Estimates, from a fitted model

For each compound: ML-estimated band gap [eV]; ML-estimated bulk modulus [gigapascals]; ML-estimated indentation hardness [GPa]; ML-estimated highest phonon frequency [THz]
praseodymium magnesium sulfide (Pr2MgS4): 2.6 68 3.40 10.7
cerium lanthanum oxide (Ce0.91La0.09O1.885): 3.2 192 8.5 15.4
magnesium manganese copper sulfide (MgMnCu2S4): 1.4 77 2.46 11.6
cesium nitride (Cs3N) (Fd-3m, no. 227): 1.1 11.1 0.70 7.75
europium praseodymium silver selenide (EuPrAgSe3): 1.7 49.3 1.67 5.18
Sb2Se1.66S1.34 (Pnma, no. 62): 1.3 29.2 0.79 8.75
potassium calcium tantalum oxide (KCa2Ta3O10): 3.9 100 7.9 27.4
Cd0.36Fe0.64GeN2: 2.0 162 10.4 24.5